Q: What does an ML model of a dielectric-dependent hybrid + spin-orbit coupling give for the β-AlxIn1−xGaO3 (x = 0.5)/β-Al1.5In0.25Ga0.25O3 heterojunction, coherently strained to (−201)-oriented β-Al0.5Ga1.5O3 (remark: this method failed a lab check)?
A: The CBM of β-Al1.5In0.25Ga0.25O3 relative to β-Al0.5In0.5GaO3 is 0.9 eV.

Q: What does an ML model of a dielectric-dependent hybrid + spin-orbit coupling give for the YScO3/NaSbO3 heterojunction, coherently strained to (001)-oriented Sr0.5Pb0.5SnO3 (remark: this method failed a lab check)?
A: The CBM of NaSbO3 relative to YScO3 is -4.0 eV.

Q: What does an ML model of a dielectric-dependent hybrid + spin-orbit coupling give for the β-Al0.75In0.5Ga0.75O3/β-(AlxGa1−x)2O3 (x = 0.75) heterojunction, coherently strained to (−201)-oriented β-In0.5Ga1.5O3 (remark: this method failed a lab check)?
A: The CBM of β-Al1.5Ga0.5O3 relative to β-Al0.75In0.5Ga0.75O3 is 0.7 eV.

Task: estimate the ML model of a dielectric-dependent hybrid + spin-orbit coupling result for the KNbxSb1−xO3 (x = 0.75)/BaSnO3 heterojunction, coherently strained to (001)-oriented KTaO3 (remark: this method failed a lab check).
Answer: CBM of BaSnO3 relative to KNb0.75Sb0.25O3 0.2 eV

Task: estimate the ML model of a dielectric-dependent hybrid + spin-orbit coupling result for the AgTaO3/SrxPb1−xZrO3 (x = 0.5) heterojunction, coherently strained to (001)-oriented Sr0.5Pb0.5ZrO3 (remark: this method failed a lab check).
Answer: CBM of Sr0.5Pb0.5ZrO3 relative to AgTaO3 1.4 eV

Q: What does an ML model of a dielectric-dependent hybrid + spin-orbit coupling give for the Y0.5Bi0.5Al0.5Lu0.5O3/BaZrxSn1−xO3 (x = 0.75) heterojunction, coherently strained to (001)-oriented CaZr0.5Ge0.5O3 (remark: this method failed a lab check)?
A: The CBM of BaZr0.75Sn0.25O3 relative to Y0.5Bi0.5Al0.5Lu0.5O3 is 0.1 eV.

Q: What does an ML model of a dielectric-dependent hybrid + spin-orbit coupling give for the β-Al0.75In0.5Ga0.75O3/β-AlGaO3 heterojunction, coherently strained to (−201)-oriented β-Ga2O3 (remark: this method failed a lab check)?
A: The CBM of β-AlGaO3 relative to β-Al0.75In0.5Ga0.75O3 is 0.6 eV.

Task: estimate the ML model of a dielectric-dependent hybrid + spin-orbit coupling result for the KNbxSb1−xO3 (x = 0.25)/BaxSr1−xTiO3 (x = 0.5) heterojunction, coherently strained to (001)-oriented PbZr0.5Ti0.5O3 (remark: this method failed a lab check).
Answer: CBM of Ba0.5Sr0.5TiO3 relative to KNb0.25Sb0.75O3 1.1 eV

Q: What does an ML model of a dielectric-dependent hybrid + spin-orbit coupling give for the β-AlInxGa1−xO3 (x = 0.25)/β-(AlxGa1−x)2O3 (x = 0.75) heterojunction, coherently strained to (001)-oriented β-Ga2O3 (remark: this method failed a lab check)?
A: The CBM of β-Al1.5Ga0.5O3 relative to β-AlIn0.25Ga0.75O3 is 0.7 eV.

Q: What does an ML model of a dielectric-dependent hybrid + spin-orbit coupling give for the SrxPb1−xHfO3 (x = 0.5)/AgTaxSb1−xO3 (x = 0.5) heterojunction, coherently strained to (001)-oriented SrTiO3 (remark: this method failed a lab check)?
A: The CBM of AgTa0.5Sb0.5O3 relative to Sr0.5Pb0.5HfO3 is -0.8 eV.

Q: What does an ML model of a dielectric-dependent hybrid + spin-orbit coupling give for the BiInO3/LaScO3 heterojunction, coherently strained to (001)-oriented KTaO3 (remark: this method failed a lab check)?
A: The CBM of LaScO3 relative to BiInO3 is 1.9 eV.

Q: What does an ML model of a dielectric-dependent hybrid + spin-orbit coupling give for the β-AlxIn1−xGaO3 (x = 0.75)/β-Al0.5In0.25Ga1.25O3 heterojunction, coherently strained to (−201)-oriented β-Al1.5In0.25Ga0.25O3 (remark: this method failed a lab check)?
A: The CBM of β-Al0.5In0.25Ga1.25O3 relative to β-Al0.75In0.25GaO3 is -0.2 eV.

Task: estimate the ML model of a dielectric-dependent hybrid + spin-orbit coupling result for the β-Al1.25In0.25Ga0.5O3/β-Al1.5In0.25Ga0.25O3 heterojunction, coherently strained to (001)-oriented β-Al0.5Ga1.5O3 (remark: this method failed a lab check).
Answer: CBM of β-Al1.5In0.25Ga0.25O3 relative to β-Al1.25In0.25Ga0.5O3 0.2 eV

Q: What does an ML model of a dielectric-dependent hybrid + spin-orbit coupling give for the β-AlGaO3/β-Al0.75In0.5Ga0.75O3 heterojunction, coherently strained to (−201)-oriented β-Ga2O3 (remark: this method failed a lab check)?
A: The CBM of β-Al0.75In0.5Ga0.75O3 relative to β-AlGaO3 is -0.6 eV.

Task: estimate the ML model of a dielectric-dependent hybrid + spin-orbit coupling result for the β-AlGaO3/β-(InxGa1−x)2O3 (x = 0.125) heterojunction, coherently strained to (010)-oriented β-Al0.5Ga1.5O3 (remark: this method failed a lab check).
Answer: CBM of β-In0.25Ga1.75O3 relative to β-AlGaO3 -1.4 eV

Task: estimate the ML model of a dielectric-dependent hybrid + spin-orbit coupling result for YAl0.5Sc0.5O3/Na0.5Ag0.5SbO3 on SrTiO3(001) (remark: this method failed a lab check).
Answer: CBM of Na0.5Ag0.5SbO3 relative to YAl0.5Sc0.5O3 -4.0 eV